# Values estimated by a neural network for real and hypothetical materials

Within ML-r2SCAN+rVV10, a-S0.37La0.36Sn0.27 (remark: a learned potential made the glass) is found to have a Young's modulus E of 47.4 GPa. Within ML-DFT (r2SCAN), Mo0.61Ti0.25Nb0.14 amorphous alloy (remark: a learned potential made the glass; the modulus is about 15% above a fully relaxed glass's) is found to have a Young's modulus E of 127 GPa.